A fitted model's guesses (not first-principles results)

ML-r2SCAN with HSE06 band edges run on Ag2HfF6 in P-62m, O on F's site, in the growth that favours it most (remark: further charges may be stable) finished: formation energy with the Fermi level at midgap = 1.39 eV
ML-r2SCAN meta-GGA run on BaRhIrB2 in I-4m2, (116) surface finished: γ_surf = 1.36 J m⁻²
ML-r2SCAN+rVV10 run on glassy (SnO2)0.667(Ga2O3)0.133(Al2O3)0.1(In2O3)0.1 (remark: a learned potential made the glass) finished: Young's modulus E = 130 GPa
ML-r2SCAN meta-GGA run on crystalline Ta3Tl on amorphous Al2O3 with 4.5 O/nm² between them (remark: a learned potential made the glass) finished: ideal work of separation with unrelaxed surfaces = 2.25 J m⁻²
ML-r2SCAN meta-GGA run on cubic Ca2TlRbF6 in Fm-3m, (110) slab finished: E_vac − E_VBM = 6.51 eV
ML-r2SCAN with HSE06 band edges run on Nb3Pt contact on Si(111) (remark: this method failed a lab check) finished: barrier height ΦBn = 0.42 eV
ML-r2SCAN+rVV10 run on triclinic Ge12H28Au2ZnN4O2 in P-1 finished: effective mass of holes = 2.14 m0
ML-r2SCAN+rVV10 run on orthorhombic CdDyCsTe3 in Cmcm, T = 300 K finished: κL (isotopically pure) = 1.02 W/(m K)
ML-r2SCAN+rVV10 run on glassy Ba0.76Al0.19Hf0.05O0.951N0.13 (remark: a learned potential made the glass) finished: dens. = 5.43 g/cc
ML-HSE06 hybrid DFT run on CsTl2AgO2 in Cc finished: ε∞ = 5.15
ML-r2SCAN with HSE06 band edges run on monoclinic Sr3B2S6 in C2/c, point defect Be_{B}, at the defect's most favorable μ limit (remark: further charges may be stable) finished: formation energy with the Fermi level at midgap = 0.34 eV
ML-HSE06 hybrid DFT run on triclinic CrMg2N3 in P-1, (001) slab, from the bulk band edges finished: E_vac − E_VBM = 4.82 eV
ML-HSE06+SOC run on Sn/Si1−xGex (x = 0.5) heterojunction, (001) orientation, at the in-plane lattice constant of Si0.15625Ge0.84375 (remark: this method failed a lab check) finished: conduction band offset of Si0.5Ge0.5 with respect to Sn = -0.25 eV
ML-r2SCAN meta-GGA run on tetragonal Sn3Zr4BeTe4 in P-42m finished: heat of formation = -0.73 eV per atom
ML-r2SCAN+rVV10 run on Gd2HfO2 in P4/nmm finished: heat of formation = -2.48 eV per atom
ML-r2SCAN+U and HSE06 run on Pu4Tl2CrSnO16 in Cm finished: εs = 23.2
ML-r2SCAN meta-GGA run on LiBaCu4 in F-43m finished: bulk elastic modulus = 61 GPa
ML-HSE06 hybrid DFT run on monoclinic UTl2KCl6 in C2/m, (11-1) slab, from the bulk band edges finished: E_vac − E_VBM = 4.64 eV
ML-r2SCAN+rVV10 run on CdInGaTe4 in I-4, (110) surface, from the bulk band edges finished: E_vac − E_VBM = 5.51 eV
ML-r2SCAN+U run on Rb3VOF5 in I4mm finished: heat of formation = -3.03 eV per atom
ML-HSE06+SOC run on GaSb/GaAs0.3125Sb0.6875 on GaSb(110) (remark: this method failed a lab check) finished: conduction band offset of GaAs0.3125Sb0.6875 with respect to GaSb = -0.48 eV
ML-HSE06 hybrid DFT run on orthorhombic AlAgSeS in I2_12_12_1, point defect Sb_{S} (remark: further charges may be stable) finished: acceptor level (0/−1) above Ev = 1.56 eV
ML-HSE06 with spin-orbit coupling where it matters run on triclinic ordered Ba0.875Sr0.125SbS2F in P-1, carriers: electrons finished: me* = 0.66 m0
ML-HSE06 on a learned potential's paths run on tetragonal CuAl2O4 in P4/ncc, O_{i} diffusion, ion charge: -2, path: the easiest finished: migration energy barrier = 0.64 eV